Learned estimates of DFT results for materials that may not exist:

Calculations on C13H10SeN3O3 (P-1) with ML-r2SCAN+rVV10 yield an effective mass (holes) of 7 mₑ.
Calculations on Sr6Br7Cl5 (Amm2) with ML-r2SCAN+rVV10 yield an effective mass (holes) of 2.9 mₑ.
Calculations on Na2CrO4 (Pnma) with ML-DFT-r2SCAN yield an effective mass (holes) of 6 mₑ.
With ML-r2SCAN+rVV10, we obtain for Ba4ZnCd7P8 (Cmc21) an effective mass (holes) of 0.6 mₑ.
Calculations on Rb4Cd2SnTe2Se10 (Pna21) with ML-r2SCAN+rVV10 yield an effective mass (holes) of 2.3 mₑ.
With ML-DFT-r2SCAN, we obtain for Ba6Mg2SiGe5 (Ibam) an effective mass (holes) of 0.8 mₑ.
With ML-r2SCAN+U+rVV10, we obtain for Ta2OsF12 (Cm) an effective mass (holes) of 16 mₑ.
Calculations on Ba2SrWO6 (C2/m) with ML-DFT-r2SCAN yield an effective mass (holes) of 4 mₑ.